an ML model of a dielectric-dependent hybrid with spin–orbit coupling gives the interface of BaHfxTi1−xO3 (x = 0.25) with LaLuO3, pseudomorphic on KTaO3(001) (remark: this method failed a lab check) a CBM of LaLuO3 relative to BaHf0.25Ti0.75O3 of 3.6 eV.